Estimates for ideal, clean interfaces

{"formula": "YSi(010) (CrB structure)/Al₃Sc(111) interface", "xc": "ML-r²SCAN+rVV10", "remark": "this method has passed no lab check, and failed one on pairs that react", "interfacial cleavage energy [J/m2]": 1.8}
{"formula": "tetragonal HfO₂(001)/tetragonal SnF₄(001) stack", "xc": "ML-r²SCAN+rVV10", "work of separation (WoS) [J/m2]": 0.4}
{"formula": "Si-terminated Mo₅Si₃(110) (W5Si3 structure)/Li(110) interface", "xc": "ML-r²SCAN+rVV10", "remark": "this method has passed no lab check, and failed one on pairs that react", "interfacial cleavage energy [J/m2]": 2.1}
{"formula": "N-terminated Ta₂N(0001) (ε-Fe2N structure)/W(110) interface", "xc": "ML-r²SCAN+rVV10", "remark": "this method has passed no lab check, and failed one on pairs that react", "interfacial cleavage energy [J/m2]": 4.2}
{"formula": "Fm-3m PrH2(111) on Fm-3m CoSi2(111)", "xc": "ML-r²SCAN+rVV10", "work of separation (WoS) [J/m2]": 2.9}
{"formula": "fcc Rh(110)/rhombohedral RbErS₂(101̄1) stack", "xc": "ML-r²SCAN+rVV10", "remark": "this method failed a lab check: work of separation", "work of separation (WoS) [J/m2]": 1.4}
{"formula": "orthorhombic AuSn₄(010)/rock-salt ErAs(100) stack", "xc": "ML-r²SCAN+rVV10", "work of separation (WoS) [J/m2]": 1}
{"formula": "hexagonal Ru₇B₃(0001)/hexagonal LiPd(0001) stack", "xc": "ML-r²SCAN+rVV10", "work of separation (WoS) [J/m2]": 3.3}
{"formula": "I4/mmm Mn2Au(001) on Pm-3m LaZn(100)", "xc": "ML-r²SCAN+rVV10", "work of separation (WoS) [J/m2]": 2.7}
{"formula": "TiSi₂(010) [Cmcm]/trigonal Nd₂O₂Se(0001) stack", "xc": "ML-r²SCAN+rVV10", "remark": "this method failed a lab check: work of separation", "work of separation (WoS) [J/m2]": 1.8}
{"formula": "orthorhombic ScSi(111)/tetragonal Nb₃Si(100) stack", "xc": "ML-r²SCAN+rVV10", "work of separation (WoS) [J/m2]": 3}
{"formula": "hexagonal Si₃N₄(101̄0)/tetragonal BaSe₃(101) stack", "xc": "ML-r²SCAN+rVV10", "work of separation (WoS) [J/m2]": 1.4}
{"formula": "Imm2 Cu2GeTe3(010) on I-42d CdGeAs2(110)", "xc": "ML-r²SCAN+rVV10", "remark": "this method failed a lab check: work of separation", "work of separation (WoS) [J/m2]": 1}
{"formula": "L12 ThRh₃(110)/cubic SrTiO₃(110) stack", "xc": "ML-r²SCAN+rVV10", "remark": "this method failed a lab check: work of separation", "work of separation (WoS) [J/m2]": 2.1}
{"formula": "rock-salt NdSb(100)/cubic YIr₂(111) stack", "xc": "ML-r²SCAN+rVV10", "work of separation (WoS) [J/m2]": 2.3}
{"formula": "trigonal CaZn₂As₂(0001)/tetragonal Zr₃GeO₈(001) stack", "xc": "ML-r²SCAN+rVV10", "work of separation (WoS) [J/m2]": 0.8}
{"formula": "Heusler Co₂MnSn(111)/tetragonal CrO₂(100) stack", "xc": "ML-r²SCAN+rVV10", "work of separation (WoS) [J/m2]": 2.8}
{"formula": "cubic BaO(100)/monoclinic Y₂S₃(101̄) stack", "xc": "ML-r²SCAN+rVV10", "work of separation (WoS) [J/m2]": 0.8}
{"formula": "Pnnm CaBr2(010) on Pnma Ca2GeO4(101)", "xc": "ML-r²SCAN+rVV10", "work of separation (WoS) [J/m2]": 1.1}
{"formula": "hexagonal YGa₂(101̄1)/hcp Er(0001) stack", "xc": "ML-r²SCAN+rVV10", "work of separation (WoS) [J/m2]": 2.5}
{"formula": "cubic Yb(100)/orthorhombic LaCrO₃(001) stack", "xc": "ML-r²SCAN+rVV10", "remark": "this method failed a lab check: work of separation", "work of separation (WoS) [J/m2]": 2}
{"formula": "rock-salt HoS(100)/monoclinic CoGe(110) stack", "xc": "ML-r²SCAN+rVV10", "work of separation (WoS) [J/m2]": 1.9}
{"formula": "hexagonal BaNiO₃(112̄0)/tetragonal CaO₂(001) stack", "xc": "ML-r²SCAN+rVV10", "work of separation (WoS) [J/m2]": 0.9}
{"formula": "tetragonal CuInSe₂(110)/orthorhombic LaInO₃(100) stack", "xc": "ML-r²SCAN+rVV10", "work of separation (WoS) [J/m2]": 1.1}
{"formula": "cubic GaAs(100)/cubic CoAl₂O₄(100) stack", "xc": "ML-r²SCAN+rVV10", "work of separation (WoS) [J/m2]": 1.9}
{"formula": "β-WP₂(010)/cubic LaMg(100) stack", "xc": "ML-r²SCAN+rVV10", "work of separation (WoS) [J/m2]": 3.2}
{"formula": "NbSi₂(0001) (C40 structure)/Sc(0001) interface", "xc": "ML-r²SCAN+rVV10", "remark": "this method has passed no lab check, and failed one on pairs that react", "interfacial cleavage energy [J/m2]": 3.8}
{"formula": "orthorhombic CaTi₂O₄(021)/trigonal TiSe₂(0001) stack", "xc": "ML-r²SCAN+rVV10", "work of separation (WoS) [J/m2]": 1.9}
{"formula": "Fm-3m Au(111) on Fm-3m VH2(110)", "xc": "ML-r²SCAN+rVV10", "work of separation (WoS) [J/m2]": 2.2}
{"formula": "hexagonal Cr₂AlC(101̄0)/monoclinic As₂S₃(010) stack", "xc": "ML-r²SCAN+rVV10", "remark": "this method failed a lab check: work of separation", "work of separation (WoS) [J/m2]": 1.1}
{"formula": "orthorhombic Nb₂C(201)/orthorhombic CaAg(010) stack", "xc": "ML-r²SCAN+rVV10", "work of separation (WoS) [J/m2]": 2.1}
{"formula": "C15 MgCu₂(110)/rock-salt LiF(100) stack", "xc": "ML-r²SCAN+rVV10", "remark": "this method failed a lab check: work of separation", "work of separation (WoS) [J/m2]": 0.7}